Approximate values from a learned model for real and hypothetical materials.

When K diffusion via vacancies in GdKS2 (P63/mmc, No. 194) (ion charge: 1, path: the easiest) is calculated with ML-HSE06 on a learned potential's paths, the Em is 0.68 eV. We ran ML-r²SCAN+rVV10 with HSE06 band edges on the monoclinic Ca3V2O8(100)/rhombohedral CuAlO2(01-12) heterointerface and found that its valence band offset Ev(Ca3V2O8) − Ev(CuAlO2) is -2.59 eV. When amorphous Ge41Se52Sn7 is calculated with ML-r²SCAN+D3 (remark: a learned potential made the glass), the energy of formation is -0.17 eV per atom. We ran ML-DFT-HSE06 on a (110)-oriented surface of Y2ZnO4 (C2/c, No. 15) (from the bulk band edges) and found that its ionisation energy is 6.23 eV. When Au2NiZnO6 (C2/c, No. 15) is calculated with ML-r²SCAN+U (remark: without LO-TO splitting), the ω_max(Γ) is 661 cm^-1. When a La substitutional on Se in Sn2InBi3Se8 (C2/m, No. 12) (in the growth that favours it most) is calculated with ML-r²SCAN+rVV10 with HSE06 band edges (remark: further charges may be stable), the defect formation enthalpy with the Fermi energy at midgap is 1.82 eV. We ran ML-DFT-r2SCAN on a (01-1)-oriented surface of Ti7MoN16O48 (P-1, No. 2) and found that its γ_surf is 0.29 J m⁻². We ran ML-r²SCAN+rVV10 on Cu2Al4Hf2Te5Se6 (R-3m, No. 166) and found that its electron band mass is 0.60 m_e. When YMgIr4 (F-43m) is calculated with ML-DFT-r2SCAN, the formation energy is -0.57 eV per atom. When Cd on AlGaN2(000-1) is calculated with ML-DFT-r2SCAN, the interfacial energy is 1.67 J m⁻². When Na5CuO2Mo (P4/mmm, No. 123) is calculated with ML-DFT-HSE06, the estimated electronic band gap is 0.00 eV. We ran ML-HSE06 + spin-orbit coupling on InAlAs (In fraction 0.8125)/InAs grown on InP(001) (remark: this method failed a lab check) and found that its valence band offset Ev(In0.8125Al0.1875As) − Ev(InAs) is -0.15 eV.